# Machine-learning estimates for known or invented materials (not calculations)

## Sb4TeS5 (Pmc21)
ML-r2SCAN results
static ε_r: 91

## Te2Se (P63mc), chlorine substituting for selenium (Cl_{Se}), growth conditions most conducive to defect formation
ML-r2SCAN+rVV10 with HSE06 band edges results
remark: further charges may be stable
defect formation enthalpy with the Fermi energy at midgap: 0.16 eV

## 1L-α-In2Se3 (tetrahedral indium down) supported on PtTe
ML-r2SCAN+rVV10 results
W_ad (unrelaxed): 0.30 J m-2

## C4H9NO3 (P212121)
ML-r2SCAN+rVV10 results
average electron effective mass: 5.5 m₀

## Ta4SiC2 (Cmcm)
ML-PBEsol results
modulus of rigidity: 123 GPa

## ZnCoAl2 (Fm-3m), (331) surface
ML-r2SCAN results
electron work function: 4.45 eV

## sodium stannate (Cmc21)
ML-r2SCAN results
average electron effective mass: 0.42 m₀

## zinc aluminum selenide (100)/hexagonal silicon nitride (10-10) heterointerface
ML-r2SCAN+rVV10 with HSE06 band edges results
ΔE_v (ZnAl2Se4 relative to Si3N4): -0.08 eV

## 1L-WSSe (S side down) supported on rhodium (110)
ML-r2SCAN+rVV10 with HSE06 band edges results
remark: this method failed a lab check
electron injection barrier: 0.77 eV

## Pd3Sr on amorphous Al2O3
ML-r2SCAN results
remark: a learned potential made the glass; this method failed a lab check
gate electrode EWF: 3.90 eV

## YMnFe4 (F-43m), (211) surface
ML-r2SCAN results
electron work function: 3.54 eV

## potassium zinc fluoride (110)/CaMg2As2 (0001) heterointerface
ML-r2SCAN+rVV10 with HSE06 band edges results
ΔE_v (KZnF3 relative to CaMg2As2): -5.05 eV

## amorphous HfAlOx (Hf:Al = 74:26)
ML-r2SCAN with HSE06's shift results
remark: a learned potential made the glass; this method failed a lab check
estimated optical band gap (Tauc): 5.59 eV

## CaZrSi2O7 (C2)
ML-HSE06+D3 results
estimated bandgap energy: 6.71 eV

## Ca3Sn3O4 (P-3m1)
ML-r2SCAN results
enthalpy of formation: -2.13 eV atom⁻¹

## RaTiN2 (P4/nmm), (110) surface
ML-r2SCAN results
IP: 2.98 eV

## Na4Ti2Te11 (C2), (10-1) surface
ML-r2SCAN results
IP: 4.84 eV

## AlHf12Sn2RuO32 (Fmm2)
ML-HSE06 results
estimated bandgap energy: 2.67 eV

## NiSBr2 (R3m)
ML-r2SCAN results
enthalpy of formation: -0.42 eV atom⁻¹

## PbGeO3/CaSn0.75Ge0.25O3 on CaZr0.75Ti0.25O3(001)
an ML model of a dielectric-dependent hybrid+SOC results
remark: this method failed a lab check
ΔE_c (CaSn0.75Ge0.25O3 relative to PbGeO3): 2.24 eV

## Sr8ScIn2GePd4 (P31m), (10-13) surface
ML-r2SCAN results
surface energy γ: 0.54 J m-2

## amorphous Si0.7Cu0.3O1.7 on 4H-SiC
ML-r2SCAN with hybrid band edges results
remark: a learned potential made the glass; this method failed a lab check
electron barrier height: 1.67 eV

## Ba5Sb4 (100)/barium hexafluorostannate (11-20) heterointerface
ML-r2SCAN+rVV10 with HSE06 band edges results
ΔE_v (Ba5Sb4 relative to BaSnF6): 6.75 eV

## CsErCdTe3 (Cmcm), Mn on Er's site
ML-r2SCAN+rVV10 with HSE06 band edges results
remark: further charges may be stable; 4f levels left out
trap level E_t − E_v (-/0): 0.43 eV